Machine-learning estimates, not calculations

At the estimated r2SCAN level, the +3 state of diffusing Ta interstitials in 3C-SiC shows a rate-limiting migration barrier of 2.14 eV.